These calculated values have been blurred a little, so none is exact.

The short answer is that the approximate r²SCAN Em (3D, upper bound) for N hopping between interstitial positions in anatase TiO₂ (I4₁/amd, tetragonal, singly negative) is about 2.60 eV.
The approximate r²SCAN prediction for the Em (3D, upper bound) of F hopping between interstitial positions in zircon-type ZrSiO₄ (I4₁/amd, tetragonal, singly negative) is 0.4 eV.
For Mn hopping between interstitial positions in θ-Al₂O₃ (C2/m, monoclinic, doubly positive, unpaired electrons: 5), the approximate r²SCAN diffusion barrier in the (2 0 1̄) plane (upper limit) is about 1.4 eV.
Evaluating the Em (3D, upper bound) for Li hopping between interstitial positions in AlN (singly positive) with approximate r²SCAN gives 1.8 eV.
Evaluating the diffusion barrier in the (0 1 0) plane (upper limit) for Ti migration by the interstitial mechanism in HfO2 (Pca21, polar orthorhombic, charge +4) with approximate r²SCAN gives about 3.3 eV.
The Em (3D, upper bound) for H migration by the interstitial mechanism in SiC (P63mc, 4H, charge -1), according to approximate r²SCAN, is about 3.03 eV.
Method: approximate r²SCAN; property: Em (3D, upper bound); structure: As hopping between interstitial positions in hexagonal La₂O₃ (P3̄m1, trigonal, singly negative) (remark: The lowest form's or the saddle's largest moves, in the smaller cell and then in HSE06, add up to over 0.8 Å, so HSE06's value is less sure); value: 1.33 eV.
Note that the approximate r²SCAN Em (3D, upper bound) for Zr hopping between interstitial positions in zircon-type HfSiO₄ (I4₁/amd, tetragonal, doubly positive) is 1.99 eV.
For reference, the approximate r²SCAN Em (3D, upper bound) for Ta migration by the interstitial mechanism in InGaAs2 (P-4m2, ordered zinc-blende, charge +2, unpaired electrons: 1) (remark: The search reached its limit of time before it had tried every likely hop, so a lower path is likelier than usual) is 1.2 eV.
We report the approximate r²SCAN Em (3D, upper bound) for Fe migration by the interstitial mechanism in Al2O3 (C2/m, θ-phase, charge +1, unpaired electrons: 3) as 2.32 eV.
With exchange and correlation described by approximate r²SCAN, the diffusion barrier in the (2 0 1) plane (upper limit) for vacancy-mediated F diffusion on the O sublattice in β-Ga₂O₃ (C2/m, monoclinic, singly positive) is 3.9 eV.
What does approximate r²SCAN give for the Em (3D, upper bound) of vacancy-mediated Ti diffusion on the Ni sublattice in orthorhombic NiSi (Pnma, orthorhombic) (remark: The lowest form has the vacancy as far from the guest as the definition allows, so they may repel, and be kept together only by the definition)? about 2.32 eV.
For Pd migration by the interstitial mechanism in SiC (P63mc, 4H, charge 0), approximate r²SCAN gives the Em (3D, upper bound) as about 1.5 eV.
The approximate r²SCAN value of the Em (3D, upper bound) for Zr hopping between interstitial positions in AlN (net charge +4) (remark: In r2SCAN a form with the displaced host atom further from the guest, or the host further rearranged, lies up to 0.6 eV below the lowest compact form) is 2.1 eV.
Within approximate r²SCAN, the Em (3D, upper bound) for Cr hopping between interstitial positions in ordered ferroelectric Hf₀.₅Zr₀.₅O₂ (Pc, monoclinic, triply positive, unpaired electrons: 3) comes to about 4.47 eV.
